Surrogate-model predictions

Formula  Symmetry  System  Method  Remark  Result
monoclinic HfO2  -  Y_Hf-V_Hf pair  surrogate HSE06  -  binding energy of the complex formed via Y_Hf(-1) + v_Hf(0) → Y_Hf–v_Hf(-1) 0.32 eV
wurtzite ZnO  P63mc  complex of a single N atom replacing O and the Be interstitial at nearest-neighbour separation  surrogate HSE06  -  binding energy (positive if they attract) (Fermi level at the conduction band's bottom) 1.8 eV
monoclinic ZrO2  -  Cu_Zr substitution paired with an Y_Zr substitution  estimated HSE06  shallow levels aren't counted  transition level above valence band (-1/-2) 1.43 eV
zinc-blende GaSb  F-43m  substitutional Ga on the Sb site with the Cd_Ga substitutional defect as its nearest neighbour  ML-estimated HSE06  -  binding energy (positive if they attract) (Fermi level at the conduction band's bottom) -0.57 eV
wurtzite GaN  P63mc  Zn on Ga's site next to interstitial C  ML-estimated HSE06  -  energy lowering upon pairing, Zn_Ga(-1) + C_i(0) → Zn_Ga–C_i(-1) 0.51 eV
SiC  P63mc  Ba on the C site paired with a C vacancy in charge state -2, 4H  estimated HSE06  -  rate-limiting migration barrier 4.92 eV
wurtzite AlN  -  Fe_Al-Zr_Al complex  surrogate HSE06  -  neutral complex dissociation energy 2.08 eV
diamond  -  nearest-neighbour pair of N at an interstitial site and an empty C lattice site  estimated HSE06  -  binding energy (positive if they attract) (v_C(+1) + N_i(+1) → v_C–N_i(+2)) 5.91 eV
2H-MoS2  P63/mmc  complex of a vacancy left by a missing S atom and Si substituting for Mo at nearest-neighbour separation  surrogate HSE06  -  binding energy (positive if they attract) (Si_Mo(-1) + v_S(-1) → Si_Mo–v_S(-2)) 0.49 eV
beta-Si3N4  P63/m  1NN complex of a vacant N site with Sn at a site normally held by Si  ML-predicted HSE06  -  binding energy (positive if they attract) (Sn_Si(0) + v_N(-1) → Sn_Si–v_N(-1)) 2.24 eV
InGaZnO4  P2/m  Zr_In-V_Ga pair, an ordered alloy  ML-estimated HSE06  -  binding energy (positive if they attract) (Fermi level at the valence band's top) 0.64 eV
diamond cubic Si  Fd-3m  Al on Si's site next to Zn on Si's site  ML-estimated HSE06  -  association energy for Al_Si(-1) + Zn_Si(+1) → Al_Si–Zn_Si(0) 1.16 eV
bixbyite In2O3  Ia-3  1NN complex of the Zr_In substitutional defect with Re occupying one In site  estimated HSE06  shallow levels aren't counted  location of ε(+5/+4) above the valence band edge 0.96 eV
sphalerite (ZnS)  -  Ag_Zn substitution paired with phosphorus on the sulfur site  estimated HSE06  -  energy lowering upon pairing, Ag_Zn(+1) + P_S(+1) → Ag_Zn–P_S(+2) 0.75 eV
periclase (MgO)  -  interstitial C beside a Ti atom occupying a Mg site  ML-HSE06  -  binding energy (positive if they attract) (Ti_Mg(+1) + C_i(+1) → Ti_Mg–C_i(+2)) 0.65 eV
alpha-SnO  P4/nmm  Re_Sn substitution next to a Sn_i interstitial  surrogate HSE06  shallow levels aren't counted  transition level above valence band (+3/+1) 0.19 eV
zircon (ZrSiO4)  -  complex of a single Fe atom replacing Si and F on the O sublattice at nearest-neighbour separation  ML-predicted HSE06  -  energy lowering upon pairing, F_O(+1) + Fe_Si(+1) → F_O–Fe_Si(+2) -0.08 eV
Ti  P63/mmc  Ti-site P with an adjacent Ti vacancy, hcp  ML-r2SCAN  -  migration barrier 1.06 eV
TaN  -  Si_N with a neighbouring V_N, WC-type  ML-estimated r2SCAN  -  migration enthalpy 4.99 eV
α-quartz SiO2  -  nearest-neighbour configuration of Mg at a site normally held by Si and the Be-on-Si substitution  ML-predicted HSE06  shallow levels aren't counted  0/-1 level, VBM-referenced 2.54 eV
zircon-type HfSiO4  -  As on O's site next to Zr on Si's site  surrogate HSE06  -  binding energy of the +1 complex 0.74 eV
Hf0.5Zr0.5O2 in hafnia's polar orthorhombic form, with Hf and Zr in alternate (001) planes  -  Si_Hf-O_i pair  ML-HSE06  shallow levels aren't counted  energy of the 0/-2 transition above the valence band top 2.32 eV
cubic Sc2O3  -  V_O-Mn_i complex  ML-estimated HSE06  -  complex binding energy with E_F at the conduction band's bottom 0.9 eV
Si2N2O  Cmc21  Hf on Si's site next to Sn on Si's site  estimated HSE06  -  binding energy for Hf_Si(0) + Sn_Si(-2) → Hf_Si–Sn_Si(-2) 0.54 eV
CaF2  Fm-3m  nearest-neighbor pair of a vacancy on the Ca site and substitutional Cl on the F sublattice  ML-predicted HSE06  shallow levels aren't counted  energy of the +2/+1 transition above the valence band top 0.82 eV
β-Ga2O3  -  La_Ga-Mo_Ga complex  ML-predicted HSE06  -  binding energy (Fermi level at mid-gap) 0.11 eV
tetragonal SrTiO3  -  Re on Ti's site next to interstitial F  ML-HSE06  -  energy gain upon Re_Ti(0) + F_i(-1) → Re_Ti–F_i(-1) 0.06 eV
alpha-Al2O3  R-3c  complex of a P_O substitution and substitutional Sn on the Al sublattice  ML-HSE06  shallow levels aren't counted  E(+1/0) − E_VBM 2.79 eV
A-La2O3  -  N_i defect adjacent to a single F interstitial  surrogate HSE06  shallow levels aren't counted  E(0/-2) − E_VBM 2.78 eV
cubic BAs  -  complex of the H_i defect and a single In atom replacing B at nearest-neighbour separation  ML-predicted HSE06  -  energy released by the reaction In_B(0) + H_i(0) → In_B–H_i(0) 0.15 eV
zinc-blende GaAs  F-43m  Co interstitial paired with interstitial H  ML-predicted HSE06  -  binding energy when E_F lies at the conduction band's bottom 0.87 eV
diamond-cubic Ge  Fd-3m  first-neighbour pair formed by interstitial Li and O occupying one Ge site  estimated HSE06  -  binding energy with pair and constituents neutral 1.18 eV